Estimated by a model fitted to DFT

KF(100)/La₃TaO₇(001) interface / ML-predicted r2SCAN+rVV10 / work of separation: 0.84 J/m²
P6/mmm TiB2(0001) on I4/mmm TiAl3(112) / ML-predicted r2SCAN+rVV10 / work of separation: 4.26 J/m²
Fm-3m PaAs(100) on P42/mnm RuO2(100) / ML-predicted r2SCAN+rVV10 / work of separation: 4.3 J/m²
P63/mmc Ta3AlC2(0001) on Pm-3m Fe4N(111) / ML-predicted r2SCAN+rVV10 / work of separation: 5.27 J/m²
Co₂Si(001)/TaB₂(101̄1) interface / ML-predicted r2SCAN+rVV10 / work of separation: 3.81 J/m²
interface between AgMg(110) and LiGaO₂(010) / ML-predicted r2SCAN+rVV10 (remark: this method failed a lab check: a work of adhesion's change between two substrates) / work of separation: 1.36 J/m²
Fm-3m Ir2P(110) on P4/mmm FePt(001) / ML-predicted r2SCAN+rVV10 / work of separation: 4.82 J/m²
K₂O(110)/KBr(110) interface / ML-predicted r2SCAN+rVV10 / work of separation: 0.72 J/m²
ZrSe₃(001)/SrTa₂O₆(100) interface / ML-predicted r2SCAN+rVV10 / work of separation: 0.34 J/m²
NiTiO₃(0001)/Li₂O(111) interface / ML-predicted r2SCAN+rVV10 / work of separation: 1.73 J/m²
Zr₃GeO₈(001)/BaGeF₆(101̄0) interface / ML-predicted r2SCAN+rVV10 / work of separation: 0.57 J/m²
ScAlN₂(010) [wurtzite (10-10)]/AlF₃(101̄4) interface / ML-predicted r2SCAN+rVV10 / work of separation: 2.28 J/m²
La₂SiO₅(100)/TlF₃(101) interface / ML-predicted r2SCAN+rVV10 / work of separation: 1.85 J/m²
NbAu₂(112̄0)/Ge(111) interface / ML-predicted r2SCAN+rVV10 (remark: this method failed a lab check: work of separation) / work of separation: 2.52 J/m²
MgB₂(101̄0)/SrTl(100) interface / ML-predicted r2SCAN+rVV10 / work of separation: 1.97 J/m²
Cu(110)/LiGa(110) interface / ML-predicted r2SCAN+rVV10 / work of separation: 2.66 J/m²
Pnma CaZrO3(010) on Cc Cu2SnS3(010) / ML-predicted r2SCAN+rVV10 / work of separation: 1.07 J/m²
BaTiF₆(101̄0)/SrO(100) interface / ML-predicted r2SCAN+rVV10 / work of separation: 0.44 J/m²
interface between Ce(111) and LiYF₄(101) / ML-predicted r2SCAN+rVV10 (remark: this method failed a lab check: a work of adhesion's change between two substrates) / work of separation: 0.74 J/m²
SrTl(111)/CdF₂(111) interface / ML-predicted r2SCAN+rVV10 (remark: this method failed a lab check: work of separation) / work of separation: 1.29 J/m²
Zr₂InN(0001)/GaAs(100) interface / ML-predicted r2SCAN+rVV10 (remark: this method failed a lab check: work of separation) / work of separation: 3.1 J/m²
PrPt₂(110)/MoP(0001) interface / ML-predicted r2SCAN+rVV10 / work of separation: 3.76 J/m²
P4/mmm TiAl(001) on Pm-3m ZrIr3(111) / ML-predicted r2SCAN+rVV10 / work of separation: 5.42 J/m²
ZrN(100)/BeAl₂O₄(010) interface / ML-predicted r2SCAN+rVV10 (remark: this method failed a lab check: work of separation) / work of separation: 1.58 J/m²
Fm-3m SrO(100) on Pnma SrSnO3(101) / ML-predicted r2SCAN+rVV10 / work of separation: 1.22 J/m²
SrBr₂(100)/Rb₂PtCl₆(111) interface / ML-predicted r2SCAN+rVV10 / work of separation: 0.36 J/m²
R-3m PdCoO2(0001) on R-3c Ti2O3(0001) / ML-predicted r2SCAN+rVV10 / work of separation: 4.84 J/m²
Nb₅Si₃(110)/PtSe₂(0001) interface / ML-predicted r2SCAN+rVV10 / work of separation: 2.26 J/m²
Ir₂Si(100)/ThOS(001) interface / ML-predicted r2SCAN+rVV10 (remark: this method failed a lab check: work of separation) / work of separation: 1.93 J/m²
interface between CoAl(110) and rutile-type GeO₂(101) / ML-predicted r2SCAN+rVV10 (remark: this method failed a lab check: a work of adhesion's change between two substrates) / work of separation: 2.29 J/m²
TiW(110) [bcc (110)]/monoclinic Al₂O₃(100) interface / ML-predicted r2SCAN+rVV10 (remark: this method failed a lab check: work of separation) / work of separation: 1.17 J/m²
TiGe₂(010)/Ni₃Ge(110) interface / ML-predicted r2SCAN+rVV10 / work of separation: 3.75 J/m²